Estimated by a model fitted to DFT

## baddeleyite-type HfO2, K_i defect adjacent to one B atom in place of a host Hf atom
ML-HSE06 results
association energy for B_Hf(0) + K_i(+1) → B_Hf–K_i(+1): 1.22 eV

## β-Ga2O3, single Li atom replacing Ga immediately neighbouring a single P atom replacing O
estimated HSE06 results
remark: shallow levels aren't counted
transition level for +5/+3 relative to the VBM: 1.69 eV

## alpha-GaN, Ca at a site normally held by Ga immediately neighbouring the N_i defect
ML-HSE06 results
pair binding energy at total charge 0: 0.91 eV

## bixbyite Y2O3, In_Y-Na_Y complex
ML-HSE06 results
binding energy in the neutral charge state: 0.43 eV

## HfSiO4 in I41/amd, nearest-neighbor pair of an oxygen atom occupying a silicon site and carbon on the hafnium site
ML-estimated HSE06 results
complex binding energy with E_F at the conduction band's bottom: -1.81 eV

## h-BN, Si on B's site next to interstitial Fe
ML-estimated HSE06 results
remark: shallow levels aren't counted
transition level above valence band (+2/+1): 1.59 eV

## orthorhombic Si2N2O, +2 state of S interstitial
surrogate r2SCAN results
hopping barrier for long-range diffusion: 0.95 eV

## cassiterite (SnO2), complex of Co at an interstitial site and H at an interstitial site at nearest-neighbour separation
surrogate HSE06 results
remark: shallow levels aren't counted
+4/+3 charge-state transition energy above the VBM: 0.22 eV

## crystalline InGaZnO4, with Ga and Zn ordered in rows, Mn on In's site next to Zn on Ga's site
ML-predicted HSE06 results
fixed-charge binding energy for Mn_In(0) + Zn_Ga(-1) → Mn_In–Zn_Ga(-1): 0.06 eV

## bulk 2H-WSe2, Ti on W's site next to interstitial Fe
surrogate HSE06 results
remark: shallow levels aren't counted
+1/0 thermodynamic level (from VBM): 0.13 eV

## theta-Al2O3, single Ag atom replacing Al as a nearest neighbour of interstitial Co
ML-predicted HSE06 results
binding energy (positive if they attract) (Ag_Al(-2) + Co_i(0) → Ag_Al–Co_i(-2)): 0.71 eV

## wurtzite BeO in P63mc, Li on Be's site next to interstitial vanadium (V, which isn't a vacancy)
ML-predicted HSE results
remark: shallow levels aren't counted
(-/2-) charge transition level above the VBM: 8.61 eV

## 4H-SiC, empty C lattice site immediately neighbouring the F interstitial
ML-HSE06 results
binding energy of the pair in charge state +2: 3.11 eV

## silicon, Pd on Si's site next to Sn on Si's site
ML-predicted HSE06 results
stabilization energy of the pair in Pd_Si(+2) + Sn_Si(0) → Pd_Si–Sn_Si(+2): 0.24 eV

## zinc-blende SiGe, interstitial Co beside Ga on the Ge site, an ordered alloy
estimated HSE06 results
equilibrium binding energy at the conduction band's bottom: 0.44 eV

## beta-Si3N4 in P63/m, Zn_Si-Fe_i complex
surrogate HSE06 results
binding energy for E_F pinned at mid-gap: 1.88 eV

## baddeleyite (ZrO2), nearest-neighbor pair of an extra, interstitial zirconium atom and a lithium interstitial
ML-predicted HSE06 results
binding energy (positive if they attract) (between neutral defects): 0.74 eV

## zinc-blende InP in F-43m, Se_P-Li_i complex
estimated HSE06 results
charge-neutral pair binding energy: -0.4 eV

## w-AlN, complex of Ga in place of one N atom and substitutional Sr on the Al sublattice
ML-predicted HSE06 results
energy lowering upon pairing, Ga_N(+2) + Sr_Al(-1) → Ga_N–Sr_Al(+1): 2.43 eV

## 2H-WS2, Ga on W's site next to Re on W's site
ML-HSE06 results
binding energy (positive if they attract) (between neutral defects): 1.47 eV

## rhombohedral LaAlO3, Ge on La's site next to Sc on Al's site
surrogate HSE06 results
fixed-charge binding energy (q = -1): 0.27 eV

## TiO2 in P42/mnm, Mn_int in charge state +3, rutile
ML-r2SCAN results
migration barrier: 1.17 eV

## diamond, Li on C's site next to interstitial C
ML-estimated HSE06 results
pair binding energy (Li_C(-3) + C_i(0) → Li_C–C_i(-3)): 2.53 eV

## BAs in F-43m, substitutional Li on the B sublattice diffusing with a B vacancy carrying total charge +1, zinc-blende
ML-r2SCAN results
hopping barrier for long-range diffusion: 3.23 eV